Values estimated by a neural network for possibly hypothetical materials.

According to ML-r2SCAN shifted to the HSE06 gap, rhombohedral Cs2LiRh3F12 (#166) has a birefringence Δn at long wavelengths of 0.075.
At the ML-r2SCAN shifted to the HSE06 gap level, monoclinic MgTa2Co3Bi3 (#9) shows a birefringence Δn at long wavelengths of 0.045.
At the ML-r2SCAN shifted to the HSE06 gap with spin–orbit coupling level, tetragonal CsCaF2Br (#123) shows a birefringence Δn at long wavelengths of 0.0233.
At the ML-r2SCAN+rVV10 shifted to the HSE06 gap level, triclinic C7H7CeN2O8 (#2) shows a birefringence Δn at long wavelengths of 0.30.
According to ML-r2SCAN shifted to the HSE06 gap, orthorhombic Ba5SiO4(PO4)2 (#19) has a birefringence Δn at long wavelengths of 0.0086.
At the ML-r2SCAN+rVV10 shifted to the HSE06 gap level, KHoZnTe3 (Cmcm) shows a birefringence Δn at long wavelengths of 0.168.
According to ML-r2SCAN+rVV10 shifted to the HSE06 gap, monoclinic CsNaSeBr6 (#12) has a birefringence Δn at long wavelengths of 0.040.
At the ML-r2SCAN shifted to the HSE06 gap level, orthorhombic BaP6N12H4 (#42) shows a birefringence Δn at long wavelengths of 0.0187.
At the ML-r2SCAN shifted to the HSE06 gap level, trigonal SbB2O4F (#145) shows a birefringence Δn at long wavelengths of 0.040.
According to ML-r2SCAN shifted to the HSE06 gap, triclinic Rb4ZnZr2O7 (#2) has a birefringence Δn at long wavelengths of 0.057.
According to ML-r2SCAN shifted to the HSE06 gap, monoclinic Ba10Cu5WMo4O30 (#12) has a birefringence Δn at long wavelengths of 0.098.
According to ML-r2SCAN shifted to the HSE06 gap, orthorhombic RbVMoO6 (#62) has a birefringence Δn at long wavelengths of 0.098.
At the ML-r2SCAN+rVV10 shifted to the HSE06 gap level, C2H2AlClF3N (P-1) shows a birefringence Δn at long wavelengths of 0.190.
According to ML-r2SCAN shifted to the HSE06 gap with spin–orbit coupling, orthorhombic Li2CaI4 (#65) has a birefringence Δn at long wavelengths of 0.0148.
According to ML-r2SCAN+U shifted to the HSE06 gap, NaFeAt3 (P21/m) has a birefringence Δn at long wavelengths of 0.059.
According to ML-r2SCAN+U shifted to the HSE06 gap, triclinic BaTeCo4O7 (#1) has a birefringence Δn at long wavelengths of 0.082.
According to ML-r2SCAN shifted to the HSE06 gap, LiGdI4 (I41/a) has a birefringence Δn at long wavelengths of 0.0113.
According to ML-r2SCAN+rVV10 shifted to the HSE06 gap, monoclinic Cs3Pb2PaO6 (#12) has a birefringence Δn at long wavelengths of 0.068.
According to ML-r2SCAN shifted to the HSE06 gap, orthorhombic Ba2VCl3F2 (#62) has a birefringence Δn at long wavelengths of 0.031.
According to ML-r2SCAN shifted to the HSE06 gap, trigonal Tl3CaCd2F9 (#164) has a birefringence Δn at long wavelengths of 0.0017.
According to ML-r2SCAN shifted to the HSE06 gap, monoclinic KLiP2O6 (#15) has a birefringence Δn at long wavelengths of 0.0219.
According to ML-r2SCAN+rVV10 shifted to the HSE06 gap, monoclinic Na2CaBr4 (#12) has a birefringence Δn at long wavelengths of 0.0167.
At the ML-r2SCAN+rVV10 shifted to the HSE06 gap level, monoclinic C15H18Br2O (#5) shows a birefringence Δn at long wavelengths of 0.159.
At the ML-r2SCAN+rVV10 shifted to the HSE06 gap level, triclinic C19H16N2O2S (#2) shows a birefringence Δn at long wavelengths of 0.44.
According to ML-r2SCAN+rVV10 shifted to the HSE06 gap, monoclinic Cs8Li4HAu2I9 (#6) has a birefringence Δn at long wavelengths of 0.0178.
At the ML-r2SCAN+rVV10 shifted to the HSE06 gap level, hexagonal ReOH4 (#176) shows a birefringence Δn at long wavelengths of 0.53.
At the ML-r2SCAN shifted to the HSE06 gap level, orthorhombic LiAs (#19) shows a birefringence Δn at long wavelengths of 0.34.
According to ML-r2SCAN shifted to the HSE06 gap, K2BaNb2O7 (I4/mmm) has a birefringence Δn at long wavelengths of 0.050.
According to ML-r2SCAN shifted to the HSE06 gap, Tl2Pt5Se6 (P21/c) has a birefringence Δn at long wavelengths of 0.138.
According to ML-r2SCAN+rVV10 shifted to the HSE06 gap, triclinic Ge6H14Cl4B2Nb (#2) has a birefringence Δn at long wavelengths of 0.154.
At the ML-r2SCAN+rVV10 shifted to the HSE06 gap level, monoclinic C14H11ClI2O4S (#4) shows a birefringence Δn at long wavelengths of 0.190.
According to ML-r2SCAN shifted to the HSE06 gap with spin–orbit coupling, Y3BiS6 (R-3) has a birefringence Δn at long wavelengths of 0.052.